Machine-learning estimates, not calculations

crystalline InGaZnO4, with Ga and Zn ordered in rows, complex of phosphorus substituting for zinc and tungsten substituting for indium by ML-HSE06 → binding energy (Fermi level at the conduction band's bottom) -0.18 eV
zircon, ZrSiO4, Mg in place of one Zr atom next to Sn at a Si site by surrogate HSE06 → binding energy for Mg_Zr(-2) + Sn_Si(0) → Mg_Zr–Sn_Si(-2) 0.2 eV
GaN [P63mc], migration of interstitial F, wurtzite, charge +1 by surrogate HSE06 → migration barrier 2.38 eV
orthorhombic Si2N2O, single P atom replacing N and Ga substituting for Si side by side by ML-HSE06 → binding energy of the pair in charge state -1 0.12 eV
ZrO2, mobile interstitial Mn, q = 0, monoclinic by ML-estimated r2SCAN → energy barrier for diffusion (excluding formation) 2.45 eV
Al2O3, +3 state of Br_int, θ-phase by ML-predicted r2SCAN → migration enthalpy 1.08 eV
fluorite CeO2, Mo on Ce's site next to interstitial O by ML-predicted HSE06 → binding energy (positive if they attract) (between neutral defects) 1.75 eV
SiC, S_Si–V_Si complex, q = +2, 3C by ML-predicted HSE06 → migration energy 6.58 eV
HfZrO4 [Pc], nearest-neighbour pair of substitutional Be on the Hf site and Na substituting for Zr, an ordered alloy by estimated HSE06 (remark: shallow levels aren't counted) → -1/-2 level relative to the VBM 1.62 eV
quartz-type GeO2, aluminum at a germanium site next to titanium replacing a germanium atom by surrogate HSE06 (remark: shallow levels aren't counted) → transition level above valence band (+1/0) 0.64 eV
beta-Si3N4 [P63/m], Li_i defect and the Si vacancy on neighbouring sites by surrogate HSE06 → binding energy of the complex formed via v_Si(-4) + Li_i(+1) → v_Si–Li_i(-3) 5.13 eV
zinc-blende GaAs, Cl atom at an interstitial site beside a V_Ga vacancy by ML-predicted HSE06 (remark: shallow levels aren't counted) → -1/-2 ionization level above the VBM 0.54 eV
diamond-cubic Ge [Fd-3m], Be replacing a Ge atom paired with a Na_i interstitial by surrogate HSE06 → fixed-charge binding energy for Be_Ge(-2) + Na_i(+1) → Be_Ge–Na_i(-1) 0.64 eV
GaP, interstitial Pt atom [+2], zinc-blende by ML-estimated r2SCAN → activation energy for migration 1.02 eV
m-HfO2, nearest-neighbor pair of an extra, interstitial H atom and substitutional Sn on the Hf sublattice by surrogate HSE06 (remark: shallow levels aren't counted) → ε(-1/-3) above the valence band maximum 4.81 eV
2H-MoS2 [P63/mmc], interstitial Fe beside a C_i interstitial by ML-predicted HSE06 → binding energy (positive if they attract) (C_i(+1) + Fe_i(+1) → C_i–Fe_i(+2)) 0.54 eV